# Values estimated by a neural network

ML-r2SCAN+U+rVV10 run on RbMnPdCl6 (rubidium manganese palladium chloride) (Cm) finished: distance to the next valence band of its spin = 0.22 eV
ML-r²SCAN run on Ni3RhSi4 (P21/m) finished: resistivity times mean free path along best axis = 13 ×10⁻¹⁶ Ω m²
ML-r²SCAN run on Cs1 Ga3 K3 Lu1 O8 (P4mm) finished: electron Frohlich coupling = 2.6
ML-r²SCAN run on Mg2 Mo1 O7 Te1 (P2_1) finished: elastic constant (C12) = 37 GPa
ML-r²SCAN run on Y2RuSn3 (P63/mmc) finished: sunlight absorbed by an opaque piece = 47 %
ML-r2SCAN+U run on As4 O18 Sb2 V3 (P4_2/mnm) finished: transverse sound speed = 3.4 km/s
ML-r²SCAN run on Bi1 Mn2 Pd4 Si1 (P-1) finished: states at the Fermi level = 0.34 per eV per atom
ML-r²SCAN run on Zr2AlSi3 (zirconium aluminum silicide) (Fmmm) finished: volume = 17 Å³/atom
ML-r²SCAN run on Ca4ZnCoSbW7 (C2/c) finished: permittivity at 633 nm (ε2) = 20
ML-r²SCAN run on Ba2 F1 La1 O3 (P-3m1) finished: electron mass (in the ab plane) = 0.7 m_e
ML-r²SCAN run on Zr-Ir-Cu compound Zr2IrCu (Pmc2_1) finished: unscreened plasma energy of free electrons = 2.7 eV
ML-r²SCAN run on BaRh2Cu (R3m) finished: reflectance (dip in reflectance) = 48 %